Values estimated by a neural network for possibly hypothetical materials (not first-principles results):

- ZrSi$_{3}$ deposited on a-HfO$_{2}$: ML-r²SCAN (remark: a learned potential made the glass; this method failed a lab check) effective work function (EWF) 3.8 eV
- thallium(I) orthovanadate (Imm2), vanadium-on-Tl antisite, growth conditions most conducive to defect formation: ML-r2SCAN+rVV10 with HSE06 band edges (remark: further charges may be stable) formation energy ΔE$_{f}$ with the Fermi level at the center of the bandgap 2.0 eV
- amorphous Sn55Mg33S12 oxide: ML-r2SCAN+rVV10 (remark: a learned potential made the glass) mass density 5.2 g/cm³
- amorphous Si53Fe20Al17Te10 oxide: ML-r2SCAN with HSE06's shift (remark: a learned potential made the glass; this method failed a lab check) estimated Tauc gap energy E$_{T}$ 4.4 eV
- film of platinum(001) on rhombohedral perovskite-structured lanthanum aluminate (10$\bar{1}$4): ML-r2SCAN+rVV10 (remark: this method failed a lab check) ideal work of separation 1.5 J/m2
- crystalline Ru$_{3}$Pt deposited on a-HfO$_{2}$: ML-r²SCAN (remark: a learned potential made the glass) work of separation W$_{sep}$ without relaxation 1.5 J/m2
- beryllium ruthenium oxide BeRuO$_{4}$ (P2/c), (11$\bar{1}$) surface plane: ML-r²SCAN E$_{vac}$ − E$_{F}$ 6.7 eV
- amorphous As$_{42}$Sb$_{14}$S$_{44}$: ML-r2SCAN+D3 (remark: a learned potential made the glass) estimated energy gap excluding band tails 1.7 eV
- In-Sn-Pd compound In$_{2}$Sn$_{3}$Pd$_{3}$ (Pmmm), (001) surface plane: ML-RPBE RPBE adsorption energy of OH 0.3 eV
- zinc tungsten oxide (P$\bar{1}$): ML-r²SCAN high-frequency relative permittivity 3.6
- barium strontium gold selenide Ba$_{3}$Sr$_{4}$Au$_{16}$Se (P1): ML-r²SCAN ΔH$_{f}$ -0.8 eV per atom
- amorphous Ta$_{10}$As$_{10}$Te$_{59}$Se$_{21}$: ML-r2SCAN+D3 (remark: a learned potential made the glass) E$_{form}$ -0.1 eV per atom
- junction between Ba$_{x}$Ca$_{1-x}$GeO$_{3}$ (x = 0.5) and BiGaO$_{3}$, coherently strained to (001)-oriented BaSn$_{0.5}$Ge$_{0.5}$O$_{3}$: an ML model of a dielectric-dependent hybrid + spin-orbit coupling (remark: this method failed a lab check) conduction-band offset (BiGaO$_{3}$ minus Ba$_{0.5}$Ca$_{0.5}$GeO$_{3}$) 2.0 eV
- Li$_{2}$Al$_{24}$FeB$_{7}$N$_{38}$ (Cc): ML-HSE06 with spin-orbit coupling where it matters, over all directions electron effective mass m* 5 mₑ
- Np-Pt compound NpPt (Cmcm): ML-r²SCAN unscreened plasma frequency 3.7 eV
- magnesium aluminum tin oxide MgAl$_{2}$SnO$_{6}$ (Imm2): ML-r²SCAN bulk modulus B 171 GPa
- Fe-Co-Pt compound FeCoPt (P3m1): ML-r2SCAN, quasi-harmonic to first order r2SCAN-calculated average linear thermal expansivity at T = 300 K 11 ×10⁻⁶ K⁻¹
- (10$\bar{1}$1) Rb$_{2}$Pb(SeO$_{4}$)$_{2}$ surface (R$\bar{3}$m), from the bulk band edges: ML-HSE06 valence band maximum below the vacuum level 6.5 eV
- amorphous Si85Ta15 oxide: ML-HSE06 (remark: a learned potential made the glass) estimated bandgap with tail states 5.7 eV
- titanium dioxide (112) [I4$_{1}$/amd]/cubic SiGe(110) interface, fit 2: ML-r2SCAN+rVV10 (remark: this method failed a lab check) ideal work of separation 1.2 J/m2
- crystalline PtTa deposited on a-HfSiO$_{4}$: ML-r²SCAN (remark: a learned potential made the glass; this method failed a lab check) effective work function (EWF) 4.6 eV
- AuPt5Se8 (P-3m1): ML-HSE06 estimated electronic band gap 0.0 eV
- largely disordered Y$_{3}$N deposited on a-Al$_{2}$O$_{3}$: ML-r²SCAN (remark: a learned potential made the glass) work of separation W$_{sep}$ without relaxation 4.1 J/m2
- BaLaSi$_{4}$N$_{7}$ (P6$_{3}$mc): ML-HSE06 high-frequency relative permittivity 4.8